Predictions of a model fitted to DFT for known or invented materials:

formula & space group & case & theory & ionization energy [eV] \\
\hline
Ta$_2$Al$_4$Cd$_6$Se$_7$O$_{10}$ & Pmmm & (021) facet, from the bulk band edges & ML-HSE06 & 6.2 \\